Rough figures, taken from calculations and perturbed at random.

Modelling a nearest-neighbor C(O)–Al(Hf) pair in ordered Hf₀.₅Zr₀.₅O₂ (Pc, ordered arrangement of the alloy atoms) with approximate HSE06, one finds that the metastable transition level above valence band (+1/0) is 3.92 eV.
In the case of a nearest-neighbor Hᵢ–F(O) pair in α-Al₂O₃, the metastable transition level above valence band (+1/0) from approximate r2SCAN is about 2.90 eV.
The value we adopt for the approximate HSE06 metastable transition level above valence band (-2/-3) of a nearest-neighbor O(N)–Mg(Si) pair in beta-Si₃N₄ (P6₃/m) (remark: the host may rearrange around Mg_Si–O_N(-3)) is about 4.17 eV.
The metastable transition level above valence band (+4/+3) for a nearest-neighbor In(Hf)–C(O) pair in monoclinic HfO₂ (P2₁/c), according to approximate HSE06, is 1.60 eV.
Question: For a nearest-neighbor V(Y)–Zr(Y) pair in C-type Y₂O₃, what is the metastable transition level above valence band (-1/-2) in approximate r2SCAN? Answer: about 0.65 eV.
Our approximate HSE06 estimate of the metastable transition level above valence band (+3/+2) for a nearest-neighbor V(N)–P(N) pair in wurtzite GaN is 1.11 eV.
The metastable transition level above valence band (+7/+6) for Nb on Hf's site next to S on O's site in monoclinic HfO2 (P21/c) (remark: Nb_Hf–S_O(+7) may not be converged; a level of Nb_Hf–S_O may be missing), according to approximate HSE06, is 1.79 eV.
The metastable transition level above valence band (-1/-2) obtained with approximate HSE06 for a nearest-neighbor La(Hf)–La(Hf) pair in monoclinic HfO₂ is about 0.51 eV.
In approximate HSE06, the metastable transition level above valence band (-3/-4) associated with a nearest-neighbor Sr(Zr)–Ca(Zr) pair in baddeleyite (ZrO₂) is 1.70 eV.
Property: metastable transition level above valence band (-2/-3); system: Mg on Hf's site next to Ta on Hf's site in HfZrO4 (Pc, an ordered alloy); approximate PBE0 value: about 5.90 eV.
[approximate r2SCAN] The metastable transition level above valence band (+1/0) for Cl on O's site next to F on O's site in alpha-Al2O3 (R-3c) is about 5.56 eV.
The entry for a nearest-neighbor Hᵢ–B(Al) pair in wurtzite AlN (P6₃mc) records the approximate r2SCAN metastable transition level above valence band (0/-1) as 3.1 eV.
Note that the approximate r2SCAN metastable transition level above valence band (0/-1) for a nearest-neighbor Fᵢ–Y(Zr) pair in baddeleyite (ZrO₂) (remark: Y_Zr–F_i(0) can rearrange into a lower defect; the host may rearrange around Y_Zr–F_i(0); Y_Zr–F_i can rearrange into a lower defect) is 0.7 eV.
The approximate HSE06 result for the metastable transition level above valence band (+1/0) of a nearest-neighbor Y(La)–Si(La) pair in hexagonal La₂O₃ (P-3m1) is 5.31 eV.
Approximate r2SCAN puts the metastable transition level above valence band (-1/-2) for a nearest-neighbor V(Zn)–Al(Ga) pair in ZnGaInO₄ (P2/m, ordered arrangement of the alloy atoms) (remark: Al_Ga–v_Zn can rearrange into a lower defect) at about 0.5 eV.
Property: metastable transition level above valence band (0/-1); system: a nearest-neighbor V(O)–Zn(Ga) pair in ZnGaInO₄ (P2/m, ordered arrangement of the alloy atoms); approximate HSE06 value: 2.7 eV.
For reference, the approximate r2SCAN metastable transition level above valence band (-2/-3) for a nearest-neighbor Cuᵢ–Ca(Hf) pair in monoclinic HfO₂ (P2₁/c) is about 4.61 eV.
